Estimated by a model fitted to DFT

Pm-3m CsCl(100) on P4mm PbTiO3(100) by ML-r²SCAN+rVV10 => work of separation 0.57 J/m²
fcc Rh(110) on tetragonal Sr4P2O(001) by ML-r²SCAN+rVV10 (remark: this method failed a lab check: work of separation) => work of separation 2.28 J/m²
cubic LaMg(111) on hexagonal BeO(11-20) by ML-r²SCAN+rVV10 (remark: this method failed a lab check: work of separation) => work of separation 0.84 J/m²
tetragonal Co2B(110) on hexagonal ScTe(10-10) by ML-r²SCAN+rVV10 => work of separation 2.5 J/m²